Estimates, from a fitted model

ML-estimated band gap [eV]
La0.36Y0.64H3: 2.29
Sn0.05Si0.95SbTe3 [R-3, no. 148]: 0.55
CeMg3Sb3: 0.49
BiOCl0.4I0.6: 1.91
Cu2ZnGeS1.08Se2.92 [Pmn2_1, no. 31]: 1.66
CuGa0.46In0.54Se2: 1.26
Ba2CuO3 [Immm]: 1.37
CrSbTeSe2: 0.43
La3K3Si5Te4Se12: 2.17
NdNaSe2: 2.84
LiCoP2O7 [P21]: 3.04
NaDy0.02Yb0.98Se2: 1.90
Co1.98Al1.02O4: 2.61
Tl0.8In0.8Si0.2Se2: 1.90
Be2TeMnO7: 2.13
Bi6Mg3TeS13: 1.14
Sn0.9Si0.1N2: 2.12
Nb0.9Ta0.1AlO4: 4.56
Cu3Tm2RbSe5: 1.69
As0.74P0.26: 0.23
La0.99Fe0.01Cl3: 5.94
AsW2SeICl12: 2.04
FeKTe2: 0.53
Nd4S3Br5.4Cl0.6 [C2/c, no. 15]: 3.25
NdV2CrO8: 2.15
Rb2SnI4.44Cl1.56: 1.60
SbTe0.99Se0.01I: 1.25
ZnTa2N4: 1.42
CeCu3Te2Br6: 1.79
Tl9SbS6: 1.21
Cd4Cs10Ge4S17: 3.20
BiBSe3: 1.16